Note: every value here is a machine-learned estimate of the named method's result; none was calculated or measured. Some random noise has been added.

According to ML-predicted HSE06, the defect-pair binding energy for the 1NN complex of interstitial Mo with the B interstitial in zircon, ZrSiO4 (remark: all defects neutral) equals 1.7 eV.
Going by ML-predicted HSE06, the complex binding energy (sum of the two neutral formation energies minus that of the neutral pair) for a defect pair in SnO (P4/nmm) with Mo substituting for Sn next to Bi on the O sublattice should be 1.23 eV.
Method: ML-predicted HSE06; property: pair binding energy (energy of the isolated neutral defects minus that of the neutral pair); structure: the H interstitial with Y at a site normally held by In as its nearest neighbour in In2O3; value: 0.7 eV.
In the ML-predicted HSE06 description of a pair of adjacent defects in zinc-blende InP comprising Cl occupying one P site and the Zn_In substitutional defect, the complex binding energy (sum of the two neutral formation energies minus that of the neutral pair) is about 2.00 eV.
In the ML-predicted HSE06 description of the Al interstitial and Re on the N sublattice side by side in Si2N2O, the neutral complex binding energy is 4.3 eV.
Next is a single F atom replacing O immediately neighbouring an interstitial Mn atom in α-Al2O3, where ML-predicted HSE06 puts the neutral binding energy (referenced to the two isolated neutral defects, positive if pairing is favoured) at about -0.69 eV.
The ML-predicted HSE06 data give the association energy (energy released on pairing, with all species neutral) for orthorhombic Si2N2O with the Mg_Si substitutional defect sitting right next to Re substituting for Si as 2.6 eV.
Note on the Pt_i defect captured by a vacant Be site in BeO (remark: all defects neutral): pairwise binding energy with ML-predicted HSE06 is about 11.67 eV.
For a system consisting of the nearest-neighbour configuration of a vacant La site and one Ga atom in place of a host Al atom in LaAlO3 (remark: all defects neutral), the ML-predicted HSE06 pairwise binding energy is -0.1 eV.
ML-predicted HSE06 neutral complex binding energy for a complex of P occupying one O site and a single Zr interstitial at nearest-neighbour separation in monoclinic HfO2: 4.51 eV.
Checked the ML-predicted HSE06 defect-defect binding energy for the Ru_i defect captured by a vacancy on the In sublattice in In0.5Ga0.5As, with In and Ga in alternate (001) planes (the real alloy is mostly random) (remark: all defects neutral) and got 3.49 eV.
ML-predicted HSE06 puts the defect binding energy (pair and separate parts all uncharged, positive means bound) for substitutional Sb on the O site directly beside Ni on the Y sublattice in Y2O3 (Ia-3) at about 3.43 eV.
